Machine-learning estimates, not calculations

We ran surrogate r2SCAN+rVV10 on the Al3Sc (111)/molybdenum disilicide (110) interface (remark: this method has passed no lab check, and failed one on pairs that react) and found that its work of separation W_sep is 2.79 J m⁻².

When C2/m As2Te3(201) on Immm K2PtS2(011) is calculated with surrogate r2SCAN+rVV10, the work of separation W_sep is 0.27 J m⁻².

When a Pm-3m LaPd3 (110)/Fm-3m strontium sulfide (100) stack is calculated with surrogate r2SCAN+rVV10 (remark: this method failed a lab check: work of separation), the work of separation W_sep is 1.22 J m⁻².

We ran surrogate r2SCAN+rVV10 on a Fm-3m triiron silicide (110)/Fd-3m lutetium titanate (110) stack (remark: this method failed a lab check: work of separation) and found that its work of separation W_sep is 1.32 J m⁻².

When a Pnma lanthanum indate (001)/Fd-3m zinc gallate (110) stack is calculated with surrogate r2SCAN+rVV10, the work of separation W_sep is 2.43 J m⁻².

When an I4/mmm TiGa3 (001)/R-3m molybdenum diboride (10-11) stack is calculated with surrogate r2SCAN+rVV10, the work of separation W_sep is 3.99 J m⁻².

When a P6_3mc beryllium oxide (10-10)/R-3m RbHoS2 (11-20) stack is calculated with surrogate r2SCAN+rVV10, the work of separation W_sep is 0.62 J m⁻².

When a Cmcm Fe3Al2Si4 (010)/Fm-3m nickel (100) stack is calculated with surrogate r2SCAN+rVV10, the work of separation W_sep is 4.49 J m⁻².

When a P6_3/mcm pentatitanium trisilicide (0001)/P6_3/mmc holmium (10-11) stack is calculated with surrogate r2SCAN+rVV10, the work of separation W_sep is 3 J m⁻².

When a Pn-3m SiC2N4 (100)/P4/nmm praseodymium oxyiodide (001) stack is calculated with surrogate r2SCAN+rVV10, the work of separation W_sep is 0.32 J m⁻².

When a Cmcm zirconium disilicide (010)/C2/m cobalt monogermanide (001) stack is calculated with surrogate r2SCAN+rVV10, the work of separation W_sep is 4.77 J m⁻².

We ran surrogate r2SCAN+rVV10 on a P6_3/mmc zinc (10-10)/Fd-3m germanium (111) stack (remark: this method failed a lab check: work of separation) and found that its work of separation W_sep is 1.48 J m⁻².

We ran surrogate r2SCAN+rVV10 on an I4/mmm Ba2ZnN2 (110)/P4/mmm potassium tetrachloropalladate(II) (100) stack and found that its work of separation W_sep is 0.5 J m⁻².

When a P6_3/mmc PtSn (10-11)/P6_3/mmc cobalt (10-10) stack is calculated with surrogate r2SCAN+rVV10, the work of separation W_sep is 3.06 J m⁻².

When a Cmcm scandium digermanide (021)/Fd-3m LiGa (111) stack is calculated with surrogate r2SCAN+rVV10, the work of separation W_sep is 1.36 J m⁻².

We ran surrogate r2SCAN+rVV10 on a Pm-3m HfIr3 (111)/Im-3m sodium (110) stack and found that its work of separation W_sep is 1.65 J m⁻².

We ran surrogate r2SCAN+rVV10 on the thallium (0001)/strontium fluoride (111) interface (remark: this method failed a lab check: a work of adhesion's change between two substrates) and found that its work of separation W_sep is 0.3 J m⁻².

When I4/mcm CuAl2(110) on Fm-3m Cu(110) is calculated with surrogate r2SCAN+rVV10, the work of separation W_sep is 3.08 J m⁻².

We ran surrogate r2SCAN+rVV10 on an I4/mcm diiron boride (211)/P4_2/mnm ruthenium dioxide (110) stack and found that its work of separation W_sep is 2.54 J m⁻².

When a Fm-3m magnesium oxide (100)/I-42d cadmium silicon arsenide (101) stack is calculated with surrogate r2SCAN+rVV10, the work of separation W_sep is 0.26 J m⁻².

We ran surrogate r2SCAN+rVV10 on an I4/mcm dimolybdenum boride (001)/P4/nmm indium bismuthide (001) stack and found that its work of separation W_sep is 2.27 J m⁻².

When an I4_1md tantalum arsenide (103)/Fm-3m platinum (100) stack is calculated with surrogate r2SCAN+rVV10, the work of separation W_sep is 3.56 J m⁻².

When I4/mmm TiAl3(001) on P4/mmm NbIr(101) is calculated with surrogate r2SCAN+rVV10, the work of separation W_sep is 4.08 J m⁻².

When a Fm-3m gold (110)/R-3c aluminum fluoride (01-12) stack is calculated with surrogate r2SCAN+rVV10 (remark: this method failed a lab check: work of separation), the work of separation W_sep is 0.35 J m⁻².